These notes report only estimates from a machine-learned model of what the named methods would give, not calculations or measurements. Some random noise has been added.

At the surrogate r2SCAN level, the minimum segregation energy (interface minus semiconductor interior, at the most favourable site) for substitutional Al on the Si site at the interface between Hf5Si3 and SiGe(110) (remark: an idealized interface) is about -0.8 eV.
The short answer is that the surrogate r2SCAN segregation energy (negative when the best interface site is more stable than a site inside the semiconductor) for Ru at an interstitial site sitting between the ZrGe2 film and the Ge(111) surface (remark: an idealized interface) is -3.5 eV.
For Sn(100)/spinel-type ZnAl2O4(001) with 10.8 N atoms per square nanometre between film and substrate (remark: this method failed a lab check: a work of adhesion's change between two substrates), the surrogate r2SCAN+rVV10 work of separation is 0.5 J/m².
Using surrogate r2SCAN, we find that the segregation energy per atom (most stable interface position minus a position inside the semiconductor) for substitutional In at the SiGe(110) face beneath a layer of YSi (CrB type) (remark: an idealized interface) is -0.9 eV.
